Learned estimates of DFT results for known or invented materials (not first-principles results)

Q: What does ML-DFT-r2SCAN give for Sc$_{5}$OC$_{4}$ (331) (space group Fm-3m, #225)?
A: The work function φ is 3.31 eV.

Q: What does ML-r2SCAN+rVV10 give for Pbcn W2C(111) on Cmc21 Si2N2O(110) (remark: this method failed a lab check)?
A: The work of separation per unit area is 2.81 J m⁻².

Q: What does ML-DFT-r2SCAN give for the (31-1) surface of Pt2VO6 (space group P2/m) (from the bulk band edges)?
A: The ionization energy is 6.36 eV.

Task: estimate the ML-DFT-HSE06 result for La5LiTi2O7S5 (space group Pnma).
Answer: estimated energy gap 2.82 eV

Task: estimate the ML-DFT-HSE06 result for Sn$_{3}$O$_{2}$Br$_{2}$ (space group Cmcm, #63).
Answer: estimated energy gap 2.15 eV

Task: estimate the ML-DFT-r2SCAN result for Zr$_{3}$CSb (150) (space group Cmcm, #63).
Answer: specific surface energy 1.64 J m⁻²

Q: What does ML-DFT-HSE06 give for a (102̄) slab of Cu1 Ge1 Mg1 O10 S2 (space group P2₁/c) (from the bulk band edges)?
A: The ionization energy is 9.33 eV.

Q: What does ML-DFT-r2SCAN give for In$_{4}$GeS$_{4}$ (space group Pa-3, #205)?
A: The static dielectric constant is 11.6.

Task: estimate the ML-r2SCAN with HSE06 band edges result for Mn on Mg's site in Mg3WO6 (space group R-3) (remark: further charges may be stable).
Answer: (+/0) thermodynamic transition level above the valence band edge 2.70 eV

Q: What does ML-DFT-HSE06 give for samarium monoaluminate (space group Pnma, #62) (remark: 4f levels left out)?
A: The estimated energy gap is 6.55 eV.

Task: estimate the ML-r2SCAN+rVV10 with HSE06 band edges result for Os(0001) on a Ti-terminated CaTiO$_{3}$(010) (orthorhombic perovskite type) substrate.
Answer: barrier height Φ$_{Bn}$ 0.66 eV

Task: estimate the ML-r2SCAN+rVV10 result for amorphous Fe36Hf36Al28 oxide (remark: a learned potential made the glass).
Answer: material density 6.62 g/cm3